# Neural-network predictions for known or invented materials (not simulated directly)

W4Al3Si8 (Imm2) by ML-DFT-r2SCAN -> estimated energy gap 0.00 eV